Estimates for ideal, clean interfaces

| crystal | theory | remark | W_sep [J m⁻²] |
|---|---|---|---|
| TiGe2(010) (Fddd)/Na3As(10-10) (P63/mmc) interface | ML-estimated r²SCAN+rVV10 | this method failed a lab check: work of separation | 0.88 |
| V3Ge(100) (Pm-3n)/CoPt(001) (P4/mmm) interface | ML-estimated r²SCAN+rVV10 | - | 4.4 |